MgScCrS4 in P-4 by ML-r2SCAN+rVV10 -> r2SCAN-BTE orientationally averaged lattice thermal conductivity at 300 K in the isotopically pure limit 9.4 W/(m K)
amorphous SiO2–HfO2 dielectric stack incorporating a layer of Tc–Ti–O with cation fractions of 50% Tc and 50% Ti by ML-DFT-r2SCAN (remark: a learned potential made the glass; this method failed a lab check; the HfO2 is largely crystalline) -> ΔVT -0.215 V
DyOF in P4/nmm, (111) surface, from the bulk band edges by ML-DFT-r2SCAN (remark: 4f levels left out) -> E_vac − E_VBM 6.51 eV
GaTe in C2/m, S at an interstitial site by an ML model of the study of a defect (r2SCAN+rVV10, against HSE06's band edges) (remark: further charges may be stable) -> defect formation energy E_f (EF at midgap, most favorable chemical potentials) 1.69 eV
chalcopyrite-type CuPN2 (101) on an orthorhombic Bi2SiO5 (100) substrate by ML-r2SCAN+rVV10 (remark: this method failed a lab check) -> work per unit area to separate the interface into two free surfaces 1.69 J m⁻²
Mg5Sc4In6S20 in Pa-3, In on S's site, in the growth that favours it most by ML-r2SCAN+rVV10 with HSE06 band edges (remark: further charges may be stable) -> formation energy ΔEf with the Fermi level at the center of the bandgap 2.06 eV
C10Li11BrO2 in P21 by ML-r2SCAN+rVV10 -> estimated band gap 2.35 eV
bilayer TiBr3 (group 151) by ML-r2SCAN+rVV10 (remark: this method failed a lab check) -> energy per unit area required to separate the layers 0.191 J m⁻²